{"formula": "amorphous Si55Ti24Al21 oxide", "xc": "an ML model of a learned potential", "density [g/cm³]": 2.56}
{"formula": "glassy Si0.95Y0.05O1.69N0.19", "xc": "an ML model of a learned potential", "density [g/cm³]": 2.44}
{"formula": "amorphous Ge49Ga10Si4Te37", "xc": "an ML model of a learned potential", "density [g/cm³]": 5.09}
{"formula": "glassy Ta2O5–SiO2–La2O3 (28.9 mol% Ta2O5, 51.9 mol% SiO2, 19.3 mol% La2O3)", "xc": "an ML model of a learned potential", "density [g/cm³]": 5.52}